MgV2O6 (10-1) covered by ThN (100) | ML-r²SCAN+rVV10 with HSE06 band edges (remark: this method failed a lab check) | electron barrier height 0.5 eV